Estimates, from a fitted model

For each compound: ML-estimated band gap E_g [eV]; ML-estimated Debye characteristic temperature [K]; ML-estimated thermal conductivity [W m⁻¹ K⁻¹]; ML-estimated ΔH_f [eV/atom]; ML-estimated bulk modulus [GPa]
In2Sr3P4O16 4.35, 423, 1.88, -2.8, 77
Eu4BrCl3O4 2.60, 266, 2.94, -3.1, 69
La2.1Ce0.9SiAgS7 2.29, 281, 0.83, -1.9, 67
InYCd2Te5 1.19, 167, 0.73, -0.77, 31.5
iron(II) selenate 2.39, 369, 3.57, -1.2, 55
O6P2PdRb2 3.06, 262, 2.05, -2.2, 31.3
Ba0.9Hg0.1SnS3 2.06, 244, 0.74, -1.3, 43.8
MnYb2Ge2Se6O 1.43, 209, 1.28, -1.3, 53